Ta₁₂TiNbVMo (space group Cmmm, No. 65) / ML-DFT-r2SCAN / plasma frequency: 4.6 eV
Zr₂Zn₂In₂Pt (space group P4/mmm, No. 123) / ML-DFT-r2SCAN / plasma frequency: 3.9 eV
Ca₂Rh₄GaSn₃ (space group P-4m2, No. 115) / ML-DFT-r2SCAN / plasma frequency: 3.9 eV
NbFe₂Pt₈ (space group C2/m, No. 12) / ML-DFT-r2SCAN / plasma frequency: 2.9 eV
YTaMo4 (space group F-43m) / ML-DFT-r2SCAN / plasma frequency: 5.0 eV
Tl3HfCl8 (space group C222) / ML-r2SCAN+rVV10 / plasma frequency: 1.4 eV
trisilver arsenide (Ag₃As) (space group Pm-3n, No. 223) / an ML model of the bands' velocities (r2SCAN, with PBEsol's spin-orbit correction) / plasma energy in r2SCAN: 2.2 eV
Na₄As₃ (space group Cmcm, No. 63) / ML-r2SCAN+rVV10 / plasma frequency: 2.1 eV
CaAu₃ (space group Pm-3m, No. 221) / ML-r2SCAN, from the Fermi surface / mean plasma frequency: 6.9 eV
LaMgSi2 (space group Amm2) / ML-DFT-r2SCAN / plasma frequency: 3.0 eV
eta-Hf₄Zn₂N / ML-DFT-r2SCAN / plasma frequency: 1.9 eV
WFe₂ (space group Fd-3m, No. 227) / ML-DFT-r2SCAN / plasma frequency: 3.7 eV
Y₄In (space group C2, No. 5) / ML-DFT-r2SCAN / plasma frequency: 1.5 eV
Ca₆Cu₂Sn (space group Immm, No. 71) / ML-DFT-r2SCAN / plasma frequency: 2.2 eV
Ba₃Pd₂Bi₄ (space group C2/m, No. 12) / ML-r2SCAN+rVV10 / plasma frequency: 2.1 eV
Mg₅In₇SnPd₂O₃ (space group C2, No. 5) / ML-DFT-r2SCAN / plasma frequency: 3.7 eV
Rh₃AuGa₂ (space group P4/mmm, No. 123) / ML-DFT-r2SCAN / plasma frequency: 5.0 eV
YCuSiN (space group P4/nmm) / ML-DFT-r2SCAN / plasma frequency: 4.4 eV
MgPd4Co2Sn (space group P4/mmm) / ML-DFT-r2SCAN / plasma frequency: 4.6 eV
Tb₂Ir₂Sn (space group C2/c, No. 15) / ML-DFT-r2SCAN / plasma frequency: 2.6 eV
Ba₂ZnCd₃Ge₄ (space group P-4m2, No. 115) / ML-DFT-r2SCAN / plasma frequency: 4.3 eV
PdAg₅Zn₆ (space group Immm, No. 71) / ML-DFT-r2SCAN / plasma frequency: 8.2 eV
YRhIrGa2 (space group I-4m2) / ML-DFT-r2SCAN / plasma frequency: 4.8 eV
Rh6MoAg5 (space group Fmm2) / ML-DFT-r2SCAN / plasma frequency: 3.7 eV
Ag₃CuS₃ (space group P2₁/m, No. 11) / ML-r2SCAN+rVV10 / plasma frequency: 2.7 eV
Y₄AsSe₃ (space group I4/mmm, No. 139) / ML-r2SCAN+rVV10 / plasma frequency: 5.2 eV
Sc₂MnPd (space group P4/mmm, No. 123) / ML-DFT-r2SCAN / plasma frequency: 4.6 eV
TaFeB₂ (space group Pnma, No. 62) / ML-DFT-r2SCAN / plasma frequency: 2.4 eV
Ba5Sr4Ca3 (space group P-1) / ML-DFT-r2SCAN / plasma frequency: 1.3 eV
Pd3AuBi8 (space group R-3) / an ML model of the bands' velocities (r2SCAN, with PBEsol's spin-orbit correction) / plasma energy in r2SCAN: 3.7 eV
Ca₈Be₅P (space group I-4, No. 82) / ML-r2SCAN+rVV10 / plasma frequency: 2.0 eV
V₂Pd₂Ga (space group Pm, No. 6) / ML-DFT-r2SCAN / plasma frequency: 2.4 eV